Estimates from a network trained on simulations for materials that may not exist:

Calculations on the In₀.₁₂₅Ga₀.₈₇₅As₀.₆₂₅Sb₀.₃₇₅/Al₀.₃₇₅Ga₀.₆₂₅As₀.₆₂₅P₀.₃₇₅ heterojunction, (001) orientation, at the in-plane lattice constant of GaAs with ML-HSE06 with spin–orbit coupling (remark: this method failed a lab check) yield a valence band step from Al₀.₃₇₅Ga₀.₆₂₅As₀.₆₂₅P₀.₃₇₅ to In₀.₁₂₅Ga₀.₈₇₅As₀.₆₂₅Sb₀.₃₇₅ of 0.9 eV.
With ML-HSE06 with spin–orbit coupling, we obtain for In0.625Al0.1875Ga0.1875As/Al0.6875Ga0.3125Sb on In0.625Al0.375As(001) (remark: this method failed a lab check) a valence band step from Al₀.₆₈₇₅Ga₀.₃₁₂₅Sb to In₀.₆₂₅Al₀.₁₈₇₅Ga₀.₁₈₇₅As of -0.6 eV.
Calculations on the AlP₀.₈₁₂₅Sb₀.₁₈₇₅/In₀.₁₈₇₅Ga₀.₈₁₂₅As₀.₇₅P₀.₂₅ heterojunction, (001) orientation, at the in-plane lattice constant of In₀.₃₇₅Al₀.₆₂₅As with ML-HSE06 with spin–orbit coupling (remark: this method failed a lab check) yield a valence band step from In₀.₁₈₇₅Ga₀.₈₁₂₅As₀.₇₅P₀.₂₅ to AlP₀.₈₁₂₅Sb₀.₁₈₇₅ of -0.3 eV.
With ML-HSE06 with spin–orbit coupling, we obtain for the Hg₀.₄₃₇₅Zn₀.₄₃₇₅Cd₀.₁₂₅Te/In₀.₁₂₅Al₀.₈₇₅As₀.₅₆₂₅Sb₀.₄₃₇₅ heterojunction, (110) orientation, at the in-plane lattice constant of In₀.₃₁₂₅Ga₀.₆₈₇₅As (remark: this method failed a lab check) a valence band step from In₀.₁₂₅Al₀.₈₇₅As₀.₅₆₂₅Sb₀.₄₃₇₅ to Hg₀.₄₃₇₅Zn₀.₄₃₇₅Cd₀.₁₂₅Te of 0.5 eV.
With ML-HSE06 with spin–orbit coupling, we obtain for GaAs/In0.0625Ga0.9375P0.6875Sb0.3125 on GaAs(001) (remark: this method failed a lab check) a valence band step from In₀.₀₆₂₅Ga₀.₉₃₇₅P₀.₆₈₇₅Sb₀.₃₁₂₅ to GaAs of -0.2 eV.
Calculations on the In₀.₈₁₂₅Al₀.₁₈₇₅As/GaAs₀.₅₆₂₅Sb₀.₄₃₇₅ heterojunction, (110) orientation, at the in-plane lattice constant of GaSb with ML-HSE06 with spin–orbit coupling (remark: this method failed a lab check) yield a valence band step from GaAs₀.₅₆₂₅Sb₀.₄₃₇₅ to In₀.₈₁₂₅Al₀.₁₈₇₅As of -0.5 eV.
With ML-HSE06 with spin–orbit coupling, we obtain for In0.375Al0.1875Ga0.4375As/Si0.03125Ge0.96875 on GaAs(001) (remark: this method failed a lab check) a valence band step from Si₀.₀₃₁₂₅Ge₀.₉₆₈₇₅ to In₀.₃₇₅Al₀.₁₈₇₅Ga₀.₄₃₇₅As of -0.5 eV.
With ML-HSE06 with spin–orbit coupling, we obtain for the CdS₀.₀₆₂₅Se₀.₉₃₇₅/Cd₀.₄₃₇₅Mg₀.₅₆₂₅Se heterojunction, (001) orientation, at the in-plane lattice constant of ZnTe (remark: this method failed a lab check) a valence band step from Cd₀.₄₃₇₅Mg₀.₅₆₂₅Se to CdS₀.₀₆₂₅Se₀.₉₃₇₅ of 0.4 eV.
Calculations on GaAs/In0.9375Al0.0625P on AlAs0.875Sb0.125(110) with ML-HSE06 with spin–orbit coupling (remark: this method failed a lab check) yield a valence band step from In₀.₉₃₇₅Al₀.₀₆₂₅P to GaAs of 0.4 eV.
Calculations on In0.5Al0.3125Ga0.1875As/GaAs0.9375P0.0625 on InP(001) with ML-HSE06 with spin–orbit coupling (remark: this method failed a lab check) yield a valence band step from GaAs₀.₉₃₇₅P₀.₀₆₂₅ to In₀.₅Al₀.₃₁₂₅Ga₀.₁₈₇₅As of -0.3 eV.
Calculations on the Zn₀.₅Cd₀.₅S₀.₅₆₂₅Te₀.₄₃₇₅/InAs₀.₂₅P₀.₇₅ heterojunction, (001) orientation, at the in-plane lattice constant of InP with ML-HSE06 with spin–orbit coupling (remark: this method failed a lab check) yield a valence band step from InAs₀.₂₅P₀.₇₅ to Zn₀.₅Cd₀.₅S₀.₅₆₂₅Te₀.₄₃₇₅ of -0.1 eV.
Calculations on the Ga₀.₁₂₅Al₀.₈₇₅N/In₀.₀₆₂₅Al₀.₉₃₇₅N heterojunction, (0001) orientation, at the in-plane lattice constant of GaN with ML-HSE06 with spin–orbit coupling (remark: this method failed a lab check) yield a valence band step from In₀.₀₆₂₅Al₀.₉₃₇₅N to Ga₀.₁₂₅Al₀.₈₇₅N of 0.0 eV.
With ML-HSE06 with spin–orbit coupling, we obtain for the In₀.₉₃₇₅Ga₀.₀₆₂₅As/In₀.₂₅Al₀.₃₁₂₅Ga₀.₄₃₇₅As₀.₂₅Sb₀.₇₅ heterojunction, (001) orientation, at the in-plane lattice constant of InP (remark: this method failed a lab check) a valence band step from In₀.₂₅Al₀.₃₁₂₅Ga₀.₄₃₇₅As₀.₂₅Sb₀.₇₅ to In₀.₉₃₇₅Ga₀.₀₆₂₅As of -0.5 eV.
Calculations on Zn0.0625Cd0.9375Te/In0.6875Al0.3125Sb on In0.75Al0.25As(001) with ML-HSE06 with spin–orbit coupling (remark: this method failed a lab check) yield a valence band step from In₀.₆₈₇₅Al₀.₃₁₂₅Sb to Zn₀.₀₆₂₅Cd₀.₉₃₇₅Te of -0.6 eV.
Calculations on GaN/In0.1875Al0.5Ga0.3125N on Al0.1875Ga0.8125N(10−10) with ML-HSE06 with spin–orbit coupling (remark: this method failed a lab check) yield a valence band step from In₀.₁₈₇₅Al₀.₅Ga₀.₃₁₂₅N to GaN of 0.1 eV.
With ML-HSE06 with spin–orbit coupling, we obtain for the Hg₀.₃₇₅Zn₀.₆₂₅S/GaP heterojunction, (001) orientation, at the in-plane lattice constant of Si₀.₅Ge₀.₅ (remark: this method failed a lab check) a valence band step from GaP to Hg₀.₃₇₅Zn₀.₆₂₅S of -0.7 eV.
Calculations on In0.375Ga0.625As/Al0.1875Ga0.8125As on InP(001) with ML-HSE06 with spin–orbit coupling (remark: this method failed a lab check) yield a valence band step from Al₀.₁₈₇₅Ga₀.₈₁₂₅As to In₀.₃₇₅Ga₀.₆₂₅As of 0.0 eV.
Calculations on the InP/GaP heterojunction, (110) orientation, at the in-plane lattice constant of GaAs with ML-HSE06 with spin–orbit coupling (remark: this method failed a lab check) yield a valence band step from GaP to InP of 0.1 eV.
With ML-HSE06 with spin–orbit coupling, we obtain for the Hg₀.₂₅Zn₀.₇₅S₀.₅₆₂₅Se₀.₄₃₇₅/In₀.₀₆₂₅Al₀.₉₃₇₅As heterojunction, (001) orientation, at the in-plane lattice constant of GaAs (remark: this method failed a lab check) a valence band step from In₀.₀₆₂₅Al₀.₉₃₇₅As to Hg₀.₂₅Zn₀.₇₅S₀.₅₆₂₅Se₀.₄₃₇₅ of -0.5 eV.
With ML-HSE06 with spin–orbit coupling, we obtain for Al0.6875Ga0.3125Sb/In0.875Al0.125As0.9375Sb0.0625 on GaAs(110) (remark: this method failed a lab check) a valence band step from In₀.₈₇₅Al₀.₁₂₅As₀.₉₃₇₅Sb₀.₀₆₂₅ to Al₀.₆₈₇₅Ga₀.₃₁₂₅Sb of 0.5 eV.
With ML-HSE06 with spin–orbit coupling, we obtain for AlP/In0.0625Ga0.9375As on In0.5Al0.5P(110) (remark: this method failed a lab check) a valence band step from In₀.₀₆₂₅Ga₀.₉₃₇₅As to AlP of -1.0 eV.
With ML-HSE06 with spin–orbit coupling, we obtain for the In₀.₁₈₇₅Ga₀.₈₁₂₅As₀.₃₇₅P₀.₆₂₅/In₀.₁₂₅Ga₀.₈₇₅As₀.₆₂₅P₀.₃₇₅ heterojunction, (001) orientation, at the in-plane lattice constant of Si₀.₁₅₆₂₅Ge₀.₈₄₃₇₅ (remark: this method failed a lab check) a valence band step from In₀.₁₂₅Ga₀.₈₇₅As₀.₆₂₅P₀.₃₇₅ to In₀.₁₈₇₅Ga₀.₈₁₂₅As₀.₃₇₅P₀.₆₂₅ of -0.1 eV.
With ML-HSE06 with spin–orbit coupling, we obtain for ZnS0.875Se0.125/ZnS0.9375Te0.0625 on Al0.75Ga0.25P(001) (remark: this method failed a lab check) a valence band step from ZnS₀.₉₃₇₅Te₀.₀₆₂₅ to ZnS₀.₈₇₅Se₀.₁₂₅ of -0.3 eV.
Calculations on the In₀.₅₆₂₅Ga₀.₄₃₇₅As/Cd₀.₁₈₇₅Mg₀.₈₁₂₅S heterojunction, (001) orientation, at the in-plane lattice constant of AlAs₀.₈₇₅P₀.₁₂₅ with ML-HSE06 with spin–orbit coupling (remark: this method failed a lab check) yield a valence band step from Cd₀.₁₈₇₅Mg₀.₈₁₂₅S to In₀.₅₆₂₅Ga₀.₄₃₇₅As of 2.4 eV.
Calculations on the Al₀.₃₇₅Ga₀.₆₂₅As₀.₃₁₂₅P₀.₃₇₅Sb₀.₃₁₂₅/In₀.₈₇₅Al₀.₁₂₅As heterojunction, (001) orientation, at the in-plane lattice constant of ZnSe with ML-HSE06 with spin–orbit coupling (remark: this method failed a lab check) yield a valence band step from In₀.₈₇₅Al₀.₁₂₅As to Al₀.₃₇₅Ga₀.₆₂₅As₀.₃₁₂₅P₀.₃₇₅Sb₀.₃₁₂₅ of -0.1 eV.
Calculations on Al0.9375Ga0.0625Sb/In0.25Al0.5625Ga0.1875As0.5Sb0.5 on GaSb(001) with ML-HSE06 with spin–orbit coupling (remark: this method failed a lab check) yield a valence band step from In₀.₂₅Al₀.₅₆₂₅Ga₀.₁₈₇₅As₀.₅Sb₀.₅ to Al₀.₉₃₇₅Ga₀.₀₆₂₅Sb of 0.1 eV.
Calculations on the In₀.₆₂₅Al₀.₃₇₅P/Al₀.₈₇₅Ga₀.₁₂₅As₀.₄₃₇₅Sb₀.₅₆₂₅ heterojunction, (001) orientation, at the in-plane lattice constant of GaAs with ML-HSE06 with spin–orbit coupling (remark: this method failed a lab check) yield a valence band step from Al₀.₈₇₅Ga₀.₁₂₅As₀.₄₃₇₅Sb₀.₅₆₂₅ to In₀.₆₂₅Al₀.₃₇₅P of -1.0 eV.
With ML-HSE06 with spin–orbit coupling, we obtain for Al0.625Ga0.375N/Mg0.0625Zn0.9375O on GaN(0001) (remark: this method failed a lab check) a valence band step from Mg₀.₀₆₂₅Zn₀.₉₃₇₅O to Al₀.₆₂₅Ga₀.₃₇₅N of -0.4 eV.
Calculations on the ZnO/In₀.₁₈₇₅Ga₀.₈₁₂₅N heterojunction, (0001) orientation, at the in-plane lattice constant of GaN with ML-HSE06 with spin–orbit coupling (remark: this method failed a lab check) yield a valence band step from In₀.₁₈₇₅Ga₀.₈₁₂₅N to ZnO of -0.1 eV.
With ML-HSE06 with spin–orbit coupling, we obtain for the GaAs/GaP₀.₁₈₇₅Sb₀.₈₁₂₅ heterojunction, (001) orientation, at the in-plane lattice constant of InP (remark: this method failed a lab check) a valence band step from GaP₀.₁₈₇₅Sb₀.₈₁₂₅ to GaAs of -0.4 eV.
Calculations on the In₀.₀₆₂₅Al₀.₅₆₂₅Ga₀.₃₇₅N/In₀.₀₆₂₅Al₀.₉₃₇₅N heterojunction, (0001) orientation, at the in-plane lattice constant of In₀.₃₇₅Ga₀.₆₂₅N with ML-HSE06 with spin–orbit coupling (remark: this method failed a lab check) yield a valence band step from In₀.₀₆₂₅Al₀.₉₃₇₅N to In₀.₀₆₂₅Al₀.₅₆₂₅Ga₀.₃₇₅N of 0.2 eV.
With ML-HSE06 with spin–orbit coupling, we obtain for Zn0.1875Cd0.8125Se/In0.25Al0.1875Ga0.5625Sb on InP(001) (remark: this method failed a lab check) a valence band step from In₀.₂₅Al₀.₁₈₇₅Ga₀.₅₆₂₅Sb to Zn₀.₁₈₇₅Cd₀.₈₁₂₅Se of -1.6 eV.